Surrogate-model predictions

crystal & method & remark & separation work [J/m^2] \\
\hline
film of P6/mmm YCu5 (10-10) on Pmn21 Cu2MgSiSe4 (010) & estimated r²SCAN+rVV10 & this method failed a lab check: work of separation & 1.3 \\
film of P63/mmc NiSb (10-10) on P-3m1 Ta2C (10-10) & estimated r²SCAN+rVV10 & - & 3.5 \\